Machine-learning estimates, not calculations

[ML-estimated r2SCAN+rVV10] NbAu2(11-20) [P6/mmm]/SrO(100) [Fm-3m] (remark: this method failed a lab check: work of separation): work per unit area to separate the interface into two free surfaces = 1.36 J/m2
[ML-estimated r2SCAN+rVV10] Cu(111) [Fm-3m]/BaZnOS(110) [Cmcm] (remark: this method failed a lab check: work of separation): work per unit area to separate the interface into two free surfaces = 1.35 J/m2